Surrogate-model predictions

An oxygen interstitial next to a silicon-on-oxygen substitution in bixbyite In<sub>2</sub>O<sub>3</sub> in Ia-3, #206 was studied in ML-estimated HSE06 hybrid DFT (remark: shallow levels aren't counted), where its transition level above valence band (+4/+2) equals 1.66 eV. Sn<sub>i</sub> migration in wurtzite GaN (neutral charge state) was studied in estimated HSE06 hybrid DFT, where its migration barrier equals 1.32 eV. A tungsten-on-aluminum substitution next to an iron-on-aluminum substitution in w-AlN was studied in ML-predicted HSE06 hybrid DFT, where its binding energy (positive if they attract) (Fermi level at mid-gap) equals 0.49 eV. Within estimated HSE06 hybrid DFT, Ga on C's site next to a vacancy of C in C in Fd-3m (remark: shallow levels aren't counted) is found to have a transition level above valence band (-2/-3) of 4.26 eV. A manganese-on-copper substitution next to a chlorine-on-oxygen substitution in cuprite Cu<sub>2</sub>O was studied in surrogate HSE06 hybrid DFT (remark: shallow levels aren't counted), where its transition level above valence band (+1/0) equals 0.95 eV. A vanadium interstitial next to an oxygen-on-gallium antisite defect in monoclinic InGaZnO<sub>4</sub> in P2/m, #10 (an ordered alloy) was studied in estimated HSE06 hybrid DFT, where its binding energy (positive if they attract) (Fermi level at the conduction band's bottom) equals 3.1 eV. Be<sub>i</sub> migration in zinc blende GaAs (neutral charge state) was studied in surrogate r2SCAN meta-GGA, where its migration barrier equals 0.86 eV. A lithium-on-gallium substitution next to a cadmium-on-gallium substitution in cubic GaP was studied in surrogate HSE06 hybrid DFT, where its binding energy (positive if they attract) (Cd_Ga(-1) + Li_Ga(-1) → Cd_Ga–Li_Ga(-2)) equals -0.1 eV. Within surrogate HSE06 hybrid DFT, P on O's site next to interstitial H in HfO2 in Pca21 is found to have a binding energy (positive if they attract) (Fermi level at the conduction band's bottom) of 0.28 eV. A niobium-on-zirconium substitution next to a carbon-on-zirconium substitution in monoclinic ZrO<sub>2</sub> in P2<sub>1</sub>/c, #14 was studied in ML-HSE06 hybrid DFT, where its binding energy (positive if they attract) (between neutral defects) equals 0.31 eV. Within surrogate r2SCAN meta-GGA, Se<sub>i</sub> migration in anatase TiO<sub>2</sub> (4+ charge state) is found to have a migration barrier of 1.74 eV. Within estimated HSE06 hybrid DFT, an indium-on-zinc substitution next to a boron-on-zinc substitution in zinc blende ZnSe in F-43m, #216 is found to have a binding energy (positive if they attract) (between neutral defects) of 0.58 eV. A copper interstitial next to a lanthanum-on-aluminum substitution in alpha-Al<sub>2</sub>O<sub>3</sub> in R-3c, #167 was studied in estimated HSE06 hybrid DFT, where its binding energy (positive if they attract) (Fermi level at mid-gap) equals 0.31 eV. Within ML-estimated HSE06 hybrid DFT, a fluorine-on-oxygen substitution next to a calcium-on-tin substitution in tetragonal rutile SnO<sub>2</sub> is found to have a binding energy (positive if they attract) (between neutral defects) of 3.2 eV. Within estimated r2SCAN meta-GGA, the iron–vacancy pair moving on the silicon sublattice in 4H-SiC (neutral charge state) is found to have a migration barrier of 4.67 eV. Within estimated HSE06 hybrid DFT, Au on Si's site next to interstitial Ni in diamond cubic Si in Fd-3m (remark: shallow levels aren't counted) is found to have a transition level above valence band (+1/0) of 0.2 eV.